Neural-network predictions for possibly hypothetical materials

With ML-r2SCAN+rVV10, we obtain for NaBaAs (P4/nmm) a formation enthalpy of -1.06 eV per atom.
Calculations on MnFe₂Ni₃ (C2/m) with ML-DFT-PBEsol yield a formation enthalpy of 0.04 eV per atom.